| Crystal | Space group | Case | Theory | Ionization potential [eV] |
|---|---|---|---|---|
| C16H11NO(01-3) surface | P-1 | from the bulk band edges | ML-r²SCAN+U | 5.43 |